TiCo$_{4}$In (space group Pmc2$_{1}$) by ML-DFT-r2SCAN → magnetisation 0.78 T